La4ZrSc2Al14Cu2 in Cmc21 by ML-DFT-r2SCAN → colour CIELAB (L*) 80.7
MgIr4ZnNi2 in P4/mmm, tetragonal by ML-DFT-r2SCAN → colour CIELAB (L*) 84.5
LiRhZn2 in Fm-3m by ML-DFT-r2SCAN → colour CIELAB (L*) 82.3
BaPdPt2 in R-3m, rhombohedral by ML-DFT-r2SCAN → colour CIELAB (L*) 79.6
In2PdGa2 in P4/mbm by ML-DFT-r2SCAN → colour CIELAB (L*) 89.8
Hf2Cr2Fe2AlSi in P-4m2, tetragonal by ML-DFT-r2SCAN → colour CIELAB (L*) 76.7
PdGeAl in I4mm, tetragonal by ML-DFT-r2SCAN → colour CIELAB (L*) 79.2
Fe9CuGe2 in I4/mmm, tetragonal by ML-DFT-r2SCAN → colour CIELAB (L*) 79.3
Sr15Al6Ga4Pd15 in I4/mmm, tetragonal by ML-DFT-r2SCAN → colour CIELAB (L*) 79.3
HfYGa2 in P4/mmm by ML-DFT-r2SCAN → colour CIELAB (L*) 78.2
Sc2Ti3FeCoCu in C2, monoclinic by ML-DFT-r2SCAN → colour CIELAB (L*) 77.3
CaAlZnGe2 in I-4m2, tetragonal by ML-DFT-r2SCAN → colour CIELAB (L*) 76.4
CaNi4Sb8 in I4/mmm, tetragonal by ML-DFT-r2SCAN → colour CIELAB (L*) 80.4
Ti3IrRu2 in Cm, monoclinic by ML-DFT-r2SCAN → colour CIELAB (L*) 79.9
Ba9Zr15Ta2Ti4 in P4/mmm, tetragonal by ML-DFT-r2SCAN → colour CIELAB (L*) 77.7
Sr2PdGa6 in C2/m by ML-DFT-r2SCAN → colour CIELAB (L*) 83.8
Dy5Mn8Al2Ga2C7 in R-3m by ML-DFT-r2SCAN → colour CIELAB (L*) 75.0
MgZr2In3 in Cmmm, orthorhombic by ML-DFT-r2SCAN → colour CIELAB (L*) 76.6
Fe5Rh4Al in P4mm, tetragonal by ML-DFT-r2SCAN → colour CIELAB (L*) 79.4
Y2Mg3Rh2 in C2/m, monoclinic by ML-DFT-r2SCAN → colour CIELAB (L*) 78.4
Zr5Ta4RuPtN6 in P-6m2, hexagonal by ML-DFT-r2SCAN → colour CIELAB (L*) 78.0
SrLaBe12 in P4/mmm, tetragonal by ML-DFT-r2SCAN → colour CIELAB (L*) 75.2
Mn2IrN in P-3m1, trigonal by ML-DFT-r2SCAN → colour CIELAB (L*) 80.3
TbNiGe2 in Cmcm by ML-DFT-r2SCAN → colour CIELAB (L*) 74.7
Nd2NiPd2 in C2/m by ML-DFT-r2SCAN → colour CIELAB (L*) 78.1
LaIr2Sb in Cmcm, orthorhombic by ML-DFT-r2SCAN → colour CIELAB (L*) 76.0
Ni2Pd6Ag in P-6m2, hexagonal by ML-DFT-r2SCAN → colour CIELAB (L*) 84.5
Ca2Ni12P7 in P-6, hexagonal by ML-DFT-r2SCAN → colour CIELAB (L*) 74.8
SrHfGa12Pt2 in P1, triclinic by ML-DFT-r2SCAN → colour CIELAB (L*) 83.9
TbPdAs in Pnma, orthorhombic by ML-DFT-r2SCAN → colour CIELAB (L*) 74.1
La3CuSi10Bi2Pt12 in P4/mmm by ML-DFT-r2SCAN → colour CIELAB (L*) 75.2
Ca5Al6 in P3112, trigonal by ML-DFT-r2SCAN → colour CIELAB (L*) 81.1